Machine-learning estimates, not calculations

ZrB₂ (101̄1) [P6/mmm] with a TbHg (110) [Pm3̄m] overlayer / ML-estimated r2SCAN+rVV10 / work of separation 2.59 J m⁻²
TaRu (101) [P4/mmm] with a Co (100) [Fm3̄m] overlayer / ML-estimated r2SCAN+rVV10 / work of separation 4.99 J m⁻²